Within ML-HSE06 hybrid DFT, Ni on Mg's site in MgSnN2 in Pna21 (remark: further charges may be stable) is found to have a transition level above valence band (+1/0) of 0.92 eV.
Within ML-r2SCAN with HSE06 band edges, a Tm-on-Ba substitution (Tm<sub>Ba</sub>) in BaZr<sub>4</sub>(PO<sub>4</sub>)<sub>6</sub> in R-3 (remark: further charges may be stable; 4f levels left out) is found to have a transition level above valence band (+1/0) of 5.46 eV.
A S-on-N substitution (S<sub>N</sub>) in GaAl<sub>3</sub>N<sub>4</sub> in P-43m was studied in ML-r2SCAN with HSE06 band edges (remark: further charges may be stable), where its transition level above valence band (+1/0) equals 4.49 eV.
I on Se's site in Sc2Se3 in Fddd was studied in ML-DD-RSH-CAM (remark: further charges may be stable), where its transition level above valence band (+1/0) equals 1.66 eV.